Rough figures, taken from calculations and perturbed at random.

Within the approximate HSE06 approximation, the (+2/+1) charge transition level below the CBM for the (N_O + V_O) complex in α-quartz SiO2 (#154) (remark: N_O–v_O(+2) has rearranged away from the named sites; N_O–v_O(+1) has rearranged away from the named sites) takes the value about 7.51 eV.
For the (+2/+1) charge transition level below the CBM of the (O_F + V_F) complex in CaF2 (#225) (remark: the host may rearrange around O_F–v_F(+2)), approximate HSE06 yields 7.5 eV.
The entry for N on O's site next to Zn on Sn's site in rutile SnO2 (P42/mnm) (remark: N_O–Zn_Sn(+5) may not be converged) records the approximate HSE06 (+5/+3) charge transition level below the CBM as 2.51 eV.
The entry for B on Si's site next to P on Si's site in alpha-quartz SiO2 (P3221) (remark: the host may rearrange around B_Si–P_Si(-2)) records the approximate HSE06 (0/−2) charge transition level below the CBM as about 0.80 eV.
As for the (Sn_Ge + H_i) complex in zinc-blende Si0.5Ge0.5 (#216, alloy with ordered site occupancy) (remark: Sn_Ge–H_i(+1) can rearrange into a lower defect), the (+1/−1) charge transition level below the CBM with approximate HSE06 comes out at about 0.69 eV.
Within the approximate HSE06 approximation, the (+4/+3) charge transition level below the CBM for the (C_O + Zr_Hf) complex in m-HfO2 takes the value 2.9 eV.
Approximate HSE06 | the (F_O + V_Zr) complex in ordered Hf0.5Zr0.5O2 (#7, alloy with ordered site occupancy) (remark: F_O–v_Zr can rearrange into a lower defect) | (−1/−3) charge transition level below the CBM | about 3.73 eV
The approximate HSE06 data give the donor ionization energy (+1/0) for the (Li_Ga + V_O) complex in monoclinic Ga2O3 as about 3.13 eV.
The approximate HSE06 number for the (+2/+1) charge transition level below the CBM of the (Sr_Hf + Y_Hf) complex in ferroelectric orthorhombic HfO2 (remark: the host may rearrange around Sr_Hf–Y_Hf(+2); the host may rearrange around Sr_Hf–Y_Hf(+1)) is 5.91 eV.
The approximate HSE06 value of the (+1/−2) charge transition level below the CBM for the (C_O + Si_Hf) complex in polar orthorhombic HfO2 (#29) is about 2.46 eV.
Note that the approximate HSE06 (−2/−3) charge transition level below the CBM for the (Sb_Ge + V_Ge) complex in tetragonal GeO2 is about 1.69 eV.
